Q: What does ML-r2SCAN+rVV10 with HSE06 band edges give for GdAlO3(110) [Pnma] covered by VH2(111) [Fm-3m] (remark: this method failed a lab check; 4f levels left out)?
A: The electron barrier is 2.85 eV.

Q: What does ML-r2SCAN+rVV10 give for CdSnBr6 (space group P-31c)?
A: The mean electron mass is 0.64 m_e.